K₇Hg₄TlTe₄ [No. 215] by ML-HSE → ε∞ 6.73
MnPNO5 [Pmn21] by ML-HSE → ε∞ 3.00
Sr2YMn2FeO9 [P21/c] by ML-HSE → ε∞ 6.26
Sr₃ZnTiTeO₉ [No. 186] by ML-r²SCAN → ε∞ 4.03